Calculated results with some random noise added

Within approximate HSE06, the Ge(Si)–Ni(i) pair in Si (remark: Ge_Si–Ni_i(0) is lower with its parts further apart) is found to have a binding energy (positive if they attract) (between neutral defects) of 0.02 eV.
The Sc(Si)–Si(C) pair in 4H-SiC was studied in approximate HSE06, where its binding energy (positive if they attract) (between neutral defects) equals 1.32 eV.
The Ge(Al)–Zr(Al) pair in AlN (aluminum nitride) was studied in approximate HSE06 (remark: the host may rearrange around Ge_Al–Zr_Al(-2)), where its binding energy (positive if they attract) (Fermi level at the conduction band's bottom) equals 1.27 eV.
Within approximate HSE06, the As(Si)–B(Si) pair in alpha-quartz SiO2 is found to have a binding energy (positive if they attract) (Fermi level at mid-gap) of 1.52 eV.
Within approximate HSE06, the La(Hf)–Sr(Hf) pair in HfZrO4 (hafnium zirconium oxide) (Pc) (an ordered alloy) is found to have a binding energy (positive if they attract) (Fermi level at mid-gap) of 0.09 eV.
Within approximate HSE06, the F(N)–O(N) pair in GaN (gallium nitride) is found to have a binding energy (positive if they attract) (Fermi level at mid-gap) of -1.19 eV.
The C(Al)–Zr(Al) pair in α-Al2O3 was studied in approximate HSE06 (remark: C_Al–Zr_Al(-2) has rearranged away from the named sites; the host may rearrange around C_Al–Zr_Al(-2); the host may rearrange around C_Al(-3)), where its binding energy (positive if they attract) (C_Al(-3) + Zr_Al(+1) → C_Al–Zr_Al(-2)) equals 2.31 eV.
The Nb(Hf)–H(i) pair in monoclinic HfO2 (P2_1/c) was studied in approximate HSE06, where its binding energy (positive if they attract) (Nb_Hf(+1) + H_i(-1) → Nb_Hf–H_i(0)) equals 0.61 eV.
The N(O)–Zn(Ga) pair in monoclinic Ga2O3 was studied in approximate HSE06 (remark: the host may rearrange around N_O–Zn_Ga(+4)), where its binding energy (positive if they attract) (N_O(+4) + Zn_Ga(0) → N_O–Zn_Ga(+4)) equals 1.22 eV.
The Al(La)–Ge(La) pair in hexagonal La2O3 (P-3m1) was studied in approximate HSE06, where its binding energy (positive if they attract) (Al_La(0) + Ge_La(-1) → Al_La–Ge_La(-1)) equals 0.5 eV.